Machine-learning estimates, not calculations

compound & system & method & binding energy for H_Ge(-1) + Cr_i(0) → H_Ge–Cr_i(-1) [eV] \\
\hline
SiGe, ordered as zinc blende (the real alloy is random) & H on Ge's site next to interstitial Cr & ML-estimated HSE06 & 1.56 \\